Estimates for ideal, clean interfaces

At the ML-predicted r2SCAN+rVV10 level, Pm-3m ErMg(100) on P21/c La2Si2O7(011) (remark: this method failed a lab check: work of separation) shows a work of interfacial separation of 1.64 J/m2.
At the ML-predicted r2SCAN+rVV10 level, osmium(0001) on nickel antimonide (101̄1) shows a work of interfacial separation of 3.27 J/m2.
At the ML-predicted r2SCAN+rVV10 level, Pm-3m MgAu(110) on R-3m SrCN2(01-12) (remark: this method failed a lab check: work of separation) shows a work of interfacial separation of 0.75 J/m2.
At the ML-predicted r2SCAN+rVV10 level, I4/mmm WSi2(110) on P-31c Ti3O(0001) shows a work of interfacial separation of 4.88 J/m2.